formula  symmetry  system  functional  remark  result
Ag2B3Ir2S10  No. 12  -  ML-r²SCAN  -  lowest bare plasma energy over all polarisations 0.81 eV
Ag3NbS4  No. 215  H interstitial  ML-HSE  further charges may be stable  acceptor level (0/−1) below Ec 0.88 eV
Au2CuSr6  No. 58  -  ML-GGA-PBEsol  -  ρ 4.62 g cm⁻³
Y2ZrHfAs4  P2/m  -  ML-r²SCAN  -  resistivity–mean free path product along the best axis 15.2 ×10⁻¹⁶ Ω m²
Al3NO3  No. 166  -  ML-r2SCAN shifted to the HSE06 gap  -  589 nm absorption coefficient due to k-conserving transitions 0.0 per μm
Bi4GeIn3  No. 12  -  ML-r2SCAN+rVV10  -  atomisation energy per atom 2.71 eV/atom
NaMnTl4VGeBr12  Pbam  -  ML-r2SCAN+U  -  density-of-states mass md* for holes 3.9 m0
NiSc3Zn  No. 63  -  ML-r²SCAN  -  minimum plasma energy ħω_p 2.10 eV
Hf4Ir3Pd  No. 139  -  ML-r²SCAN  -  ρ 16.6 g cm⁻³
AlCo2Pt2Ti2Zn  No. 115  -  ML-r²SCAN  -  second-order elastic constant C33 249 GPa
O6VYZn2  No. 29  -  ML-r²SCAN  -  ρ 5.16 g cm⁻³
Sr4Al6O12Te  I-43m  -  ML-HSE  -  predicted band gap with SOC 3.60 eV
CeLi2S4Sn  No. 10  -  ML-r²SCAN  -  high-frequency edge of the phonon DOS 324 cm^-1
Ca2CuFeO6Pb2  No. 30  -  ML-r2SCAN+U  -  pressure derivative of the band gap -34 meV/GPa
CaFr4O4Sn  No. 1  -  ML-r²SCAN  -  largest phonon band gap 88 cm^-1
Ba2CoNPt  No. 7  -  ML-r²SCAN  -  wavelength of the reflectance dip 538 nm
Ta5Mo4Os2PdRu  C2  -  ML-r²SCAN  -  optical reflectivity R at 550 nm 59.3 %
BiTbTe3  R3m  -  ML-r2SCAN+rVV10  -  minimum lattice thermal conductivity 0.315 W/(m·K)
Ba3LaTa2Ti2O12  P21  -  ML-r2SCAN+U  -  pressure derivative of the band gap -19 meV/GPa
Ga2O5Ti  No. 62  H interstitial, under the most favorable growth conditions for the defect  ML-r2SCAN with HSE06 band edges  further charges may be stable  E_f(q = 0, EF = E_VBM) 1.77 eV
CuLaO8W2  No. 2  -  ML-r²SCAN  -  zero-point energy (ZPE) 65.8 meV/atom
BiCaFeO6Ti  No. 146  at T = 300 K  ML-r2SCAN+U  -  frequency ω at which the normalized cumulative κL reaches 90% 192 cm^-1
CdGeIn2N4  No. 121  -  ML-r²SCAN  -  zero-point energy (ZPE) 66.2 meV/atom
Zr4MgAl3  P4/mmm  -  ML-r²SCAN  -  resistivity–mean free path product along the best axis 11.8 ×10⁻¹⁶ Ω m²